# Machine-learning estimates for materials that may not exist (not simulated directly)

We ran ML-HSE06 with spin–orbit coupling on the junction between ZnSe0.4375Te0.5625 and Zn0.3125Mg0.6875Te, coherently strained to (001)-oriented MgS0.3125Te0.6875 (remark: this method failed a lab check) and found that its band offset CBM(Zn0.3125Mg0.6875Te) − CBM(ZnSe0.4375Te0.5625) is 0.7 eV.

When Si0.71875Ge0.28125/Si0.15625Ge0.84375 on Si0.84375Ge0.15625(110) is calculated with ML-HSE06 with spin–orbit coupling (remark: this method failed a lab check), the band offset CBM(Si0.15625Ge0.84375) − CBM(Si0.71875Ge0.28125) is 0.1 eV.

We ran ML-HSE06 with spin–orbit coupling on CdS0.375Se0.625/Cd0.6875Mg0.3125S0.75Te0.25 on InAs(001) (remark: this method failed a lab check) and found that its band offset CBM(Cd0.6875Mg0.3125S0.75Te0.25) − CBM(CdS0.375Se0.625) is 0.4 eV.

When the junction between In0.4375Ga0.5625As0.3125P0.6875 and Al0.5Ga0.5As, coherently strained to (110)-oriented GaAs0.34P0.66 is calculated with ML-HSE06 with spin–orbit coupling (remark: this method failed a lab check), the band offset CBM(Al0.5Ga0.5As) − CBM(In0.4375Ga0.5625As0.3125P0.6875) is 0.1 eV.

When the junction between Hg0.3125Cd0.6875S and In0.25Al0.375Ga0.375As, coherently strained to (001)-oriented InP is calculated with ML-HSE06 with spin–orbit coupling (remark: this method failed a lab check), the band offset CBM(In0.25Al0.375Ga0.375As) − CBM(Hg0.3125Cd0.6875S) is 0.7 eV.

When the junction between Zn0.75Mg0.25Se and GaAs0.75Sb0.25, coherently strained to (001)-oriented GaAs is calculated with ML-HSE06 with spin–orbit coupling (remark: this method failed a lab check), the band offset CBM(GaAs0.75Sb0.25) − CBM(Zn0.75Mg0.25Se) is -0.1 eV.

When the junction between In0.75Ga0.25As and Al0.625Ga0.375Sb, coherently strained to (110)-oriented In0.54Al0.46As is calculated with ML-HSE06 with spin–orbit coupling (remark: this method failed a lab check), the band offset CBM(Al0.625Ga0.375Sb) − CBM(In0.75Ga0.25As) is 0.8 eV.

When the junction between Hg0.1875Zn0.8125Se and In0.5625Ga0.4375P, coherently strained to (110)-oriented GaAs is calculated with ML-HSE06 with spin–orbit coupling (remark: this method failed a lab check), the band offset CBM(In0.5625Ga0.4375P) − CBM(Hg0.1875Zn0.8125Se) is 0.4 eV.